# Output of a DFT surrogate for known or invented materials (not simulated directly)

ML-r2SCAN meta-GGA predicts that a (0001) slab of Ti<sub>3</sub>MoGa<sub>2</sub> (P-3m1) has a WF of 3.53 eV. ML-r2SCAN meta-GGA predicts that the (101) surface of FeRu3Ir4 (C2/m) has a surface energy of 2.70 J m⁻². ML-r2SCAN+rVV10 gives Sn<sub>3</sub>Hf<sub>5</sub>Si<sub>8</sub>O<sub>32</sub> (P-4m2) an E<sub>form</sub> of -3.08 eV/atom. ML-r2SCAN meta-GGA gives Sr2PdZn3Ge4 (P-4m2) an unscreened plasma frequency of 4.85 eV. ML-r2SCAN meta-GGA predicts that Ni in Au at 750 K has a GB segregation free energy of -0.17 eV. ML-HSE06 hybrid DFT predicts that Cs<sub>2</sub>TiAg<sub>2</sub>F<sub>10</sub> (P2/m) has a predicted bandgap of 2.53 eV. an ML model of the study of adsorption in HSE06+D4 (starting from r2SCAN's structures) gives a (0001) slab of ScFe<sub>6</sub>Sn<sub>6</sub> (P6/mmm) an OH adsorption energy (HSE06+D4) of -0.24 eV. ML-r2SCAN+rVV10 predicts that monolayer BiOBr on Pt(111) has a work of separation without relaxation of 0.48 J m⁻².